Values estimated by a neural network for possibly hypothetical materials (not simulated directly):

[ML-r2SCAN with HSE06 band edges] RhSbP in P21/c, No. 14, silicon replacing phosphorus (SiP), in the growth that favours it most (remark: further charges may be stable): formation energy in the -1 charge state with the Fermi level at the valence band maximum = 1.0 eV
[ML-r2SCAN+rVV10 with HSE06 band edges] In2AsP in R3m, interstitial Cu, in the growth that favours it most (remark: further charges may be stable): formation energy in the -1 charge state with the Fermi level at the valence band maximum = 3.3 eV
[ML-r2SCAN+rVV10 with HSE06 band edges] In4As3P in Pmm2, No. 25, carbon replacing phosphorus (CP), in the growth that favours it most (remark: further charges may be stable): formation energy in the -1 charge state with the Fermi level at the valence band maximum = 2.9 eV
[ML-r2SCAN+rVV10 with HSE06 band edges] CdZn4Te4Se in Imm2, No. 44, fluorine replacing selenium (FSe), in the growth that favours it most (remark: further charges may be stable): formation energy in the -1 charge state with the Fermi level at the valence band maximum = 2.7 eV
[ML-r2SCAN with HSE06 band edges] LaBiCu2O2Se2 in P4mm, No. 99, lead replacing bismuth (PbBi), in the growth that favours it most (remark: further charges may be stable): formation energy in the -1 charge state with the Fermi level at the valence band maximum = 0.7 eV
[ML-r2SCAN+rVV10 with HSE06 band edges] MgTe2 in Pa-3, O on Te's site, in the growth that favours it most (remark: further charges may be stable): formation energy in the -1 charge state with the Fermi level at the valence band maximum = 3.7 eV
[ML-r2SCAN with HSE06 band edges] barium magnesium platinum oxide Ba3MgPtO6 in R-3c, No. 167, magnesium monovacancy (VMg), in the growth that favours it most (remark: further charges may be stable): formation energy in the -1 charge state with the Fermi level at the valence band maximum = 2.6 eV
[ML-r2SCAN+rVV10 with HSE06 band edges] Ga2SSe2 in I41md, No. 109, gallium monovacancy (VGa), in the growth that favours it most (remark: further charges may be stable): formation energy in the -1 charge state with the Fermi level at the valence band maximum = 2.9 eV